ScPt/BP(001) metal-semiconductor junction
functional: ML-r²SCAN with HSE06 band edges
remark: this method failed a lab check
electron injection barrier: 0.9 eV

MoRh3/β-Ga2O3(100) metal-semiconductor junction
functional: ML-r²SCAN with HSE06 band edges
remark: this method failed a lab check
electron injection barrier: 0.6 eV

Ta2Co/CdTe(110) metal-semiconductor junction
functional: ML-r²SCAN with HSE06 band edges
remark: this method failed a lab check
electron injection barrier: -0.1 eV

BeAu/Ga2AsSb(001) metal-semiconductor junction
functional: ML-r²SCAN with HSE06 band edges
remark: this method failed a lab check
electron injection barrier: 0.2 eV

Pt3Te4/Si(110) metal-semiconductor junction
functional: ML-r²SCAN with HSE06 band edges
remark: this method failed a lab check
electron injection barrier: 0.7 eV

WGe2/β-Ga2O3(001) metal-semiconductor junction
functional: ML-r²SCAN with HSE06 band edges
remark: this method failed a lab check
electron injection barrier: 0.8 eV

TaN/β-Ga2O3(010) metal-semiconductor junction
functional: ML-r²SCAN with HSE06 band edges
remark: this method failed a lab check
electron injection barrier: 0.2 eV

Pd5In3/GaN(10-10) metal-semiconductor junction
functional: ML-r²SCAN with HSE06 band edges
remark: this method failed a lab check
electron injection barrier: 1.4 eV